Values estimated by a neural network for possibly hypothetical materials (not calculations):

Li<sub>2</sub>Na<sub>2</sub>TiS<sub>4</sub> (space group I-42m) | ML-r2SCAN meta-GGA | mean electron effective mass: 2.6 electron masses